Machine-learning estimates, not calculations

At the ML-predicted r2SCAN+rVV10 level, nickel chloride (0001) (R-3m) deposited on 4H silicon carbide (0001)B shows a work of separation (WoS) of 0.49 J/m2. According to ML-predicted r2SCAN+rVV10, Immm V3B4(110) on Pnma BaH2(001) (remark: this method failed a lab check: work of separation) has a work of separation (WoS) of 1.94 J/m2. According to ML-predicted r2SCAN+rVV10, lithium(110) (Im-3m) deposited on lithium chloride (100) (Fm-3m) (remark: this method failed a lab check: work of separation) has a work of separation (WoS) of 0.29 J/m2. At the ML-predicted r2SCAN+rVV10 level, the rhodium(001)–WSi-terminated W5Si3-type pentatungsten trisilicide (110) interface (remark: this method has passed no lab check, and failed one on pairs that react) shows an interfacial cleavage energy of 5.67 J/m2. According to ML-predicted r2SCAN+rVV10, SrHg(110) (Pm-3m) deposited on aluminum arsenide (100) (F-43m) (remark: this method failed a lab check: work of separation) has a work of separation (WoS) of 1.53 J/m2. According to ML-predicted r2SCAN+rVV10, V3Sb(111) (Pm-3n) deposited on tungsten carbide (10-10) (P-6m2) has a work of separation (WoS) of 4.48 J/m2. At the ML-predicted r2SCAN+rVV10 level, V3B2(110) (P4/mbm) deposited on tantalum diboride (0001) (P6/mmm) shows a work of separation (WoS) of 6.3 J/m2. According to ML-predicted r2SCAN+rVV10, P42/mmc PtS(100) on P-3m1 Pd3P2S8(0001) has a work of separation (WoS) of 0.56 J/m2. At the ML-predicted r2SCAN+rVV10 level, BaMg2As2(0001) (P-3m1) deposited on cadmium selenide (0001)B (P63mc) shows a work of separation (WoS) of 1.03 J/m2. According to ML-predicted r2SCAN+rVV10, dititanium nitride (110) (P42/mnm) deposited on rubidium oxide (111) (Fm-3m) (remark: this method failed a lab check: work of separation) has a work of separation (WoS) of 0.76 J/m2. According to ML-predicted r2SCAN+rVV10, neodymium monotelluride (100) (Fm-3m) deposited on CaPtO3(011) (Cmcm) (remark: this method failed a lab check: work of separation) has a work of separation (WoS) of 2.62 J/m2. According to ML-predicted r2SCAN+rVV10, Co2FeAl(110) (Fm-3m) deposited on yttrium disilicide (11-20) (P6/mmm) has a work of separation (WoS) of 2.99 J/m2. At the ML-predicted r2SCAN+rVV10 level, I4/mcm CuAl2(101) on Fm-3m Pb(110) shows a work of separation (WoS) of 1.28 J/m2. At the ML-predicted r2SCAN+rVV10 level, SrHg(100) (Pm-3m) deposited on NaInSe2(10-14) (R-3m) (remark: this method failed a lab check: work of separation) shows a work of separation (WoS) of 1.78 J/m2. At the ML-predicted r2SCAN+rVV10 level, Be(0001) on NbSi2(11−21) (C40 structure) (remark: this method has passed no lab check, and failed one on pairs that react) shows an interfacial cleavage energy of 2.91 J/m2. According to ML-predicted r2SCAN+rVV10, the lead(001)–fluorite-type thorium dioxide (111) interface (remark: this method failed a lab check: a work of adhesion's change between two substrates) has an interfacial cleavage energy of 0.39 J/m2. According to ML-predicted r2SCAN+rVV10, the gold(111)–MnP-type nickel germanide (210) interface (remark: this method has passed no lab check, and failed one on pairs that react) has an interfacial cleavage energy of 2.09 J/m2. At the ML-predicted r2SCAN+rVV10 level, R-3m Sr3V2O8(01-15) on I-42d AgGaS2(103) shows a work of separation (WoS) of 1.08 J/m2. According to ML-predicted r2SCAN+rVV10, magnesium(0001) (P63/mmc) deposited on ruthenium(10-10) (P63/mmc) has a work of separation (WoS) of 3.38 J/m2. According to ML-predicted r2SCAN+rVV10, magnesium(0001) (P63/mmc) deposited on indium nitride (0001)B (P63mc) (remark: this method failed a lab check: work of separation) has a work of separation (WoS) of 2.38 J/m2. According to ML-predicted r2SCAN+rVV10, Fm-3m Rh(100) on R-3m RbNdS2(10-11) (remark: this method failed a lab check: work of separation) has a work of separation (WoS) of 1.34 J/m2. At the ML-predicted r2SCAN+rVV10 level, P42/mnm MgSb2O6(001) on P42/mnm SnO2(110) shows a work of separation (WoS) of 1.97 J/m2. At the ML-predicted r2SCAN+rVV10 level, molybdenum dioxide (010) (P21/c) deposited on gallium selenide (0001) (P-6m2) (remark: this method failed a lab check: work of separation) shows a work of separation (WoS) of 0.24 J/m2. According to ML-predicted r2SCAN+rVV10, lanthanum(100) (Fm-3m) deposited on niobium diarsenide (20-1) (C2/m) has a work of separation (WoS) of 2.93 J/m2. According to ML-predicted r2SCAN+rVV10, AlInAs2(100) (P-4m2) [zincblende (110)] deposited on platinum diarsenide (100) (Pa-3) has a work of separation (WoS) of 1.46 J/m2. According to ML-predicted r2SCAN+rVV10, molybdenum(100) (Im-3m) deposited on ThGe(100) (Fm-3m) has a work of separation (WoS) of 4.17 J/m2. According to ML-predicted r2SCAN+rVV10, tungsten(100) (Pm-3n) deposited on InGaP2(001) (P-4m2) [zincblende (100)] (remark: this method failed a lab check: work of separation) has a work of separation (WoS) of 3.41 J/m2. According to ML-predicted r2SCAN+rVV10, Os(0001) on Ca-ended CaSnO3(010) (orthorhombic perovskite structure) (remark: this method failed a lab check: a work of adhesion's change between two substrates) has an interfacial cleavage energy of 1.03 J/m2. At the ML-predicted r2SCAN+rVV10 level, B13C2(0001) (R-3m) deposited on gallium selenide (0001) (P63/mmc) (remark: this method failed a lab check: work of separation) shows a work of separation (WoS) of 0.77 J/m2. According to ML-predicted r2SCAN+rVV10, the aluminum(001)–CrB-type niobium monoboride (111) interface (remark: this method has passed no lab check, and failed one on pairs that react) has an interfacial cleavage energy of 3.49 J/m2. At the ML-predicted r2SCAN+rVV10 level, lead(100) (Fm-3m) deposited on vanadium nitride (100) (Fm-3m) shows a work of separation (WoS) of 0.84 J/m2. According to ML-predicted r2SCAN+rVV10, molybdenum dioxide (010) (P21/c) deposited on lanthanum indate (110) (Pnma) (remark: this method failed a lab check: work of separation) has a work of separation (WoS) of 1.2 J/m2.